Q: What does ML-r2SCAN give for FeSc15C12 (R3m)?
A: The magnetisation μ0M is 0.026 T.